## Sn₂SrO₃(111) surface (Cmmm), from the bulk band edges
ML-HSE06 results
ionization potential: 4.54 eV

## WY₆O₁₂(213̄4) surface (R3̄), from the bulk band edges
ML-HSE06 results
ionization potential: 6.38 eV

## HfRaF₆(112̄3) surface (R3̄m), from the bulk band edges
ML-HSE06 results
ionization potential: 10.48 eV

## GaCd₂CuS₄(010) surface (P1̄), from the bulk band edges
ML-r2SCAN results
ionization potential: 5.32 eV

## Au₅Tl₃S₄(112̄0) surface (R3̄m), from the bulk band edges
ML-HSE06 results
ionization potential: 5.42 eV

## OsSi₄As₄(011) surface (P1), from the bulk band edges
ML-HSE06 results
ionization potential: 5.48 eV

## MnAu₃Br₆O₁₈(001) surface (P1̄), from the bulk band edges
ML-r2SCAN results
ionization potential: 6.19 eV

## MgLu₂O₃F₂(110) surface (Cccm), from the bulk band edges
ML-HSE06 results
ionization potential: 6.89 eV

## BAsO₄ (boron arsenate) (C222₁), (011) face, from the bulk band edges
ML-r2SCAN results
ionization potential: 9.83 eV

## Y₄SiO₄Te₄(131) surface (C2/m), from the bulk band edges
ML-HSE06 results
ionization potential: 4.96 eV

## LiNaCsSb(112̄0) surface (R3̄m), from the bulk band edges
ML-r2SCAN+rVV10 results
ionization potential: 3.07 eV

## Na4LiSn3IO10 (P21), (11-1) surface, from the bulk band edges
ML-r2SCAN+U results
ionization potential: 5.19 eV

## W₂CuBiO₈(111̄) surface (C2/m), from the bulk band edges
ML-HSE06 results
ionization potential: 6.61 eV

## Fe₃HoSr₂O₈(101) surface (P4/mmm), from the bulk band edges
ML-HSE06 results
remark: 4f levels left out
ionization potential: 4.80 eV

## Pu2ZrTiO9 (C2/c), (001) surface, from the bulk band edges
ML-r2SCAN+U results
ionization potential: 6.84 eV

## ThLuO₃F(101) surface (Pmn2₁), from the bulk band edges
ML-r2SCAN results
ionization potential: 6.03 eV